{"compound": "rhombohedral KErTe2 (0001)/orthorhombic CaZrO3 (001) interface", "method": "ML-r²SCAN+rVV10", "remark": "this method failed a lab check", "interface separation energy [J/m^2]": 0.31}
{"compound": "cubic AlP (110)/tetragonal CuInSe2 (110) interface, fit 2", "method": "ML-r²SCAN+rVV10", "remark": "this method failed a lab check", "interface separation energy [J/m^2]": 1.47}
{"compound": "P42/mnm RuO2(100) on I-42m Cu2ZnGeS4(001)", "method": "ML-r²SCAN+rVV10", "remark": "this method failed a lab check", "interface separation energy [J/m^2]": 0.60}
{"compound": "cubic GaN (110)/defect chalcopyrite ZnIn2Te4 (100) interface", "method": "ML-r²SCAN+rVV10", "remark": "this method failed a lab check", "interface separation energy [J/m^2]": 0.46}
{"compound": "wurtz-kesterite Ag2ZnSiS4 (010)/cubic ZnGa2O4 (111) interface", "method": "ML-r²SCAN+rVV10", "remark": "this method failed a lab check", "interface separation energy [J/m^2]": 1.42}
{"compound": "P41212 TeO2(110) on F-43m GaAs(110)", "method": "ML-r²SCAN+rVV10", "remark": "this method failed a lab check", "interface separation energy [J/m^2]": 0.61}
{"compound": "orthorhombic Ca3VN3 (100)/cubic TiPtGe (110) interface", "method": "ML-r²SCAN+rVV10", "remark": "this method failed a lab check", "interface separation energy [J/m^2]": 1.91}
{"compound": "cubic Cu3Au (111)/rhombohedral Ti8C5 (01-15) interface, fit 2", "method": "ML-r²SCAN+rVV10", "remark": "this method failed a lab check", "interface separation energy [J/m^2]": 3.03}
{"compound": "Fm-3m Rb2Te(110) on R-3m SrCN2(01-12)", "method": "ML-r²SCAN+rVV10", "remark": "this method failed a lab check", "interface separation energy [J/m^2]": 0.43}
{"compound": "WC-type MoP (0001)/cubic BaF2 (111) interface", "method": "ML-r²SCAN+rVV10", "remark": "this method failed a lab check", "interface separation energy [J/m^2]": 0.83}
{"compound": "monoclinic Ga2Se3 (010)/orthorhombic ZrSi (111) interface, fit 2", "method": "ML-r²SCAN+rVV10", "remark": "this method failed a lab check", "interface separation energy [J/m^2]": 1.12}
{"compound": "tetragonal Ba2Nb5O9 (001)/Pu2C3-type Y2C3 (100) interface", "method": "ML-r²SCAN+rVV10", "remark": "this method failed a lab check", "interface separation energy [J/m^2]": 1.78}
{"compound": "cubic LuMg (100)/tetragonal Ta2Ni (101) interface", "method": "ML-r²SCAN+rVV10", "remark": "this method failed a lab check", "interface separation energy [J/m^2]": 3.74}
{"compound": "hexagonal TaS2 (0001)/cubic BaF2 (110) interface, fit 2", "method": "ML-r²SCAN+rVV10", "remark": "this method failed a lab check", "interface separation energy [J/m^2]": 0.24}
{"compound": "I41/amd Sn(101) on R-3m SrCN2(11-20)", "method": "ML-r²SCAN+rVV10", "remark": "this method failed a lab check", "interface separation energy [J/m^2]": 0.55}
{"compound": "rutile RuO2 (110)/orthorhombic Ag2O3 (110) interface", "method": "ML-r²SCAN+rVV10", "remark": "this method failed a lab check", "interface separation energy [J/m^2]": 2.07}
{"compound": "Fm-3m Au(111) on P-4m2 Ga2AsP(001) [zincblende (100)]", "method": "ML-r²SCAN+rVV10", "remark": "this method failed a lab check", "interface separation energy [J/m^2]": 1.46}
{"compound": "δ-NbN (100)/tetragonal CdZnTe2 (112) [zincblende (110)] interface", "method": "ML-r²SCAN+rVV10", "remark": "this method failed a lab check", "interface separation energy [J/m^2]": 0.76}
{"compound": "hexagonal Mg (0001)/cubic PbS (110) interface", "method": "ML-r²SCAN+rVV10", "remark": "this method failed a lab check", "interface separation energy [J/m^2]": 0.82}
{"compound": "tetragonal TiAlN2 (001) [rock salt (100)]/cubic RuAl (110) interface", "method": "ML-r²SCAN+rVV10", "remark": "this method failed a lab check", "interface separation energy [J/m^2]": 3.51}
{"compound": "cubic Nb3Al2C (100)/foordite SnNb2O6 (11-1) interface, fit 2", "method": "ML-r²SCAN+rVV10", "remark": "this method failed a lab check", "interface separation energy [J/m^2]": 2.24}
{"compound": "tetragonal AlGaAs2 (001) [zincblende (100)]/rhombohedral Sr2NI (10-14) interface", "method": "ML-r²SCAN+rVV10", "remark": "this method failed a lab check", "interface separation energy [J/m^2]": 0.91}
{"compound": "rhombohedral BaSiF6 (11-20)/hexagonal Cr2AlC (0001) interface", "method": "ML-r²SCAN+rVV10", "remark": "this method failed a lab check", "interface separation energy [J/m^2]": 0.91}
{"compound": "cubic KCl (110)/hexagonal Pd2Si (0001) interface", "method": "ML-r²SCAN+rVV10", "remark": "this method failed a lab check", "interface separation energy [J/m^2]": 0.59}
{"compound": "rutile RuO2 (100)/cubic Lu2O3 (110) interface", "method": "ML-r²SCAN+rVV10", "remark": "this method failed a lab check", "interface separation energy [J/m^2]": 1.47}
{"compound": "cubic AuZn (111)/trigonal AgScSe2 (10-12) interface", "method": "ML-r²SCAN+rVV10", "remark": "this method failed a lab check", "interface separation energy [J/m^2]": 1.27}
{"compound": "tetragonal VNi3 (112)/tetragonal Cu2CdSiTe4 (110) interface", "method": "ML-r²SCAN+rVV10", "remark": "this method failed a lab check", "interface separation energy [J/m^2]": 2.07}
{"compound": "AlB2-type ThNi2 (10-10)/tetragonal AlInAs2 (100) [zincblende (110)] interface", "method": "ML-r²SCAN+rVV10", "remark": "this method failed a lab check", "interface separation energy [J/m^2]": 2.88}
{"compound": "F-43m ZnTe(110) on Fm-3m AgBr(100)", "method": "ML-r²SCAN+rVV10", "remark": "this method failed a lab check", "interface separation energy [J/m^2]": 0.45}
{"compound": "P63mc ZnO(10-10) on C2/m CuAl(11-2)", "method": "ML-r²SCAN+rVV10", "remark": "this method failed a lab check", "interface separation energy [J/m^2]": 2.16}
{"compound": "orthorhombic PtO2 (100)/trigonal BaSb2O6 (11-20) interface", "method": "ML-r²SCAN+rVV10", "remark": "this method failed a lab check", "interface separation energy [J/m^2]": 1.70}
{"compound": "orthorhombic LaOS (110)/rhombohedral Ge4As2Te7 (0001) interface", "method": "ML-r²SCAN+rVV10", "remark": "this method failed a lab check", "interface separation energy [J/m^2]": 0.40}